Machine-learning estimates for known or invented materials

ML-r²SCAN run on RuPd5Al6 in Immm finished: resistivity–mean free path product along the best axis = 10.3 ×10⁻¹⁶ Ω m²
ML-r2SCAN+U run on IrWO6 in I4/m finished: μ_0M = 0.001 T
ML-r2SCAN+rVV10 run on orthorhombic La7Sc4Te11Se in Immm finished: R(633 nm) = 18.0 %
ML-r2SCAN with HSE06 band edges run on CdZnTe2(001) contacted by Mg5Ga2 (remark: this method failed a lab check) finished: p-type barrier height = 1.12 eV
ML-r2SCAN+rVV10 and r2SCAN run on ZnInAlTe2Se2 in C2 finished: magnitude of the hydrostatic piezoelectric coefficient d_h = 0.46 pC/N
ML-r²SCAN run on TlPtRuO6 in P312, at 300 K finished: four-phonon percentage of the total scattering rate of heat-carrying phonons = 8.6
ML-r²SCAN run on La3Al5SnO14 in P321 finished: IR intensity summed over all modes = 17255 km/mol
ML-r2SCAN + spin-orbit coupling run on orthorhombic Ba2SSe in Pmn21 finished: spin-orbit-induced spin splitting in the valence band = 0.00 meV
ML-r²SCAN run on AuZnIn2 in Amm2 finished: CIELAB lightness L* = 92.4
ML-r2SCAN+rVV10 with HSE06 band edges run on P63/mmc MgMoN2(10-12) on F-43m InP(100), fit 2 finished: E_c(MgMoN2) - E_c(InP) = 0.70 eV
ML-r²SCAN run on monoclinic Y2Mo3O12 in C2/c finished: polaron mass for electrons = 9.0 mₑ
ML-DD-r2SCANH run on orthorhombic Na2BeAt4 in Pnma finished: E_g^dir − E_g (DD-r2SCANH) = 0.000 eV